## MgCr₃ (space group Pm3̄m, No. 221)
ML-r2SCAN results
F_vib including zero-point energy at 1000 K: -337 meV per atom

## RbY₂CuSe₄ (space group P3̄m1, No. 164)
ML-r²SCAN+rVV10 results
F_vib including zero-point energy at 1000 K: -458 meV per atom

## KNH2SMg3 (space group Pbcm)
ML-r2SCAN results
F_vib including zero-point energy at 1000 K: -200 meV per atom

## Mo₃Nb(PO₄)₆ (space group R3, No. 146)
ML-r²SCAN+U results
F_vib including zero-point energy at 1000 K: -153 meV per atom

## Ca₄Sb₂O (space group I4/mmm, No. 139)
ML-r2SCAN results
F_vib including zero-point energy at 1000 K: -398 meV per atom

## Zn₂AlO₂N (space group Cmc2₁, No. 36)
ML-r2SCAN results
F_vib including zero-point energy at 1000 K: -194 meV per atom

## Ti₃Cr₄Co₂Ni₃O₁₈ (space group P1, No. 1)
ML-r²SCAN+U results
F_vib including zero-point energy at 1000 K: -174 meV per atom

## Rb₂HfS₃ (space group Cmcm, No. 63)
ML-r²SCAN+rVV10 results
F_vib including zero-point energy at 1000 K: -459 meV per atom

## CdTe (space group P3₂21, No. 154)
ML-r²SCAN+rVV10 results
F_vib including zero-point energy at 1000 K: -572 meV per atom

## ScGaN2 (space group I-42d)
ML-r2SCAN results
F_vib including zero-point energy at 1000 K: -182 meV per atom

## NaNi₂IO₆ (space group R3, No. 146)
ML-r²SCAN+U results
F_vib including zero-point energy at 1000 K: -200 meV per atom

## Sr3Sn2GeF18 (space group Cmc21)
ML-r2SCAN results
F_vib including zero-point energy at 1000 K: -297 meV per atom